# Values estimated by a neural network for materials that may not exist (not first-principles results)

Compound  Symmetry  Case  Method  Remark  Result
LiBaPO4  P6_3  substitutional calcium impurity at the barium site, growth conditions giving the lowest defect formation energy  ML-r²SCAN with HSE06 band edges  further charges may be stable  formation energy (E_F = E_g/2) 0.4 eV
CuHg2InSe4  Cm  interstitial hydrogen  an ML model of the study of a defect (r²SCAN+rVV10, against HSE06's band edges)  further charges may be stable  ΔH_f of the defect at E_F = E_VBM + E_g/2 in its most favorable growth limit 0.9 eV
Ba2CaO3  P-3m1  interstitial hydrogen  an ML model of the study of a defect (r²SCAN, against HSE06's band edges)  further charges may be stable  ΔH_f of the defect at E_F = E_VBM + E_g/2 in its most favorable growth limit 0.3 eV
Y3NiAlS7  P63  Y vacancy, in the growth that favours it most  ML-r²SCAN+rVV10 with HSE06 band edges  further charges may be stable  formation energy (E_F = E_g/2) 1.8 eV
Li3AsO4  P2/c  N on O's site, in the growth that favours it most  ML-r²SCAN with HSE06 band edges  further charges may be stable  formation energy (E_F = E_g/2) 3.3 eV
LiAlGe2P4  I-4  substitutional tin impurity at the aluminum site, growth conditions giving the lowest defect formation energy  ML-r²SCAN+rVV10 with HSE06 band edges  further charges may be stable  formation energy (E_F = E_g/2) 0.3 eV
MgHg3Te4  P-43m  Hf on Hg's site, in the growth that favours it most  ML-r²SCAN+rVV10 with HSE06 band edges  further charges may be stable  formation energy (E_F = E_g/2) 1.1 eV
AgGaOSe  P-1  interstitial hydrogen  an ML model of the study of a defect (r²SCAN+rVV10, against HSE06's band edges)  further charges may be stable  ΔH_f of the defect at E_F = E_VBM + E_g/2 in its most favorable growth limit 0.9 eV
Ga2O3  P6_3mc  oxygen vacancy, growth conditions giving the lowest defect formation energy  ML-r²SCAN with HSE06 band edges  further charges may be stable  formation energy (E_F = E_g/2) -0.5 eV
Mg2SnGeP4  P2_1  substitutional lithium impurity at the magnesium site, growth conditions giving the lowest defect formation energy  ML-r²SCAN with HSE06 band edges  further charges may be stable  formation energy (E_F = E_g/2) 0.7 eV
CsAsSe2  Pbca  substitutional fluorine impurity at the selenium site, growth conditions giving the lowest defect formation energy  ML-r²SCAN+rVV10 with HSE06 band edges  further charges may be stable  formation energy (E_F = E_g/2) 1.2 eV
GeO  Pca2_1  substitutional zirconium impurity at the germanium site, growth conditions giving the lowest defect formation energy  ML-r²SCAN+rVV10 with HSE06 band edges  further charges may be stable  formation energy (E_F = E_g/2) 3.8 eV
CsHoZnTe3  Cmcm  substitutional nickel impurity at the zinc site, growth conditions giving the lowest defect formation energy  ML-r²SCAN+rVV10 with HSE06 band edges  further charges may be stable  formation energy (E_F = E_g/2) 0.4 eV
Ga3AlN4  Cm  aluminum-on-gallium antisite, growth conditions giving the lowest defect formation energy  ML-r²SCAN with HSE06 band edges  further charges may be stable  formation energy (E_F = E_g/2) -0.1 eV
Al5C3N  P6_3mc  substitutional sulfur impurity at the nitrogen site, growth conditions giving the lowest defect formation energy  ML-r²SCAN with HSE06 band edges  further charges may be stable  formation energy (E_F = E_g/2) 1.0 eV
BiIn7Te12  C2/m  Te vacancy, in the growth that favours it most  ML-r²SCAN+rVV10 with HSE06 band edges  further charges may be stable  formation energy (E_F = E_g/2) 0.9 eV
BaGeSiS4  P2_1/m  substitutional chlorine impurity at the sulfur site, growth conditions giving the lowest defect formation energy  ML-r²SCAN+rVV10 with HSE06 band edges  further charges may be stable  formation energy (E_F = E_g/2) 1.0 eV
Cs12K8Sb8Pt3Au  R-3m  Ba on K's site  an ML model of the study of a defect (r²SCAN, against HSE06's band edges, with one trapped carrier's self-interaction removed)  further charges may be stable  ΔH_f of the defect at E_F = E_VBM + E_g/2 in its most favorable growth limit 0.2 eV
Ba2GaNbO6  P6_3/mmc  substitutional potassium impurity at the barium site  an ML model of the study of a defect (r²SCAN, against HSE06's band edges, with one trapped carrier's self-interaction removed)  further charges may be stable  ΔH_f of the defect at E_F = E_VBM + E_g/2 in its most favorable growth limit 0.0 eV
Li4TaNb3O12  R3  substitutional ruthenium impurity at the niobium site  an ML model of the study of a defect (r²SCAN, against HSE06's band edges)  further charges may be stable  ΔH_f of the defect at E_F = E_VBM + E_g/2 in its most favorable growth limit 0.1 eV
CaH2  Pnma  Dy on Ca's site, in the growth that favours it most  ML-r²SCAN with HSE06 band edges  further charges may be stable  formation energy (E_F = E_g/2) -0.6 eV
K3BiO  Cm  interstitial H  an ML model of the study of a defect (r²SCAN+rVV10, against HSE06's band edges)  further charges may be stable  ΔH_f of the defect at E_F = E_VBM + E_g/2 in its most favorable growth limit 1.0 eV
Mg3ZnO4  P4/mmm  substitutional aluminum impurity at the zinc site, growth conditions giving the lowest defect formation energy  ML-r²SCAN with HSE06 band edges  further charges may be stable  formation energy (E_F = E_g/2) -0.1 eV
TlGaTi4O10  I4/m  Pm on Ga's site, in the growth that favours it most  ML-r²SCAN with HSE06 band edges  further charges may be stable  formation energy (E_F = E_g/2) 1.8 eV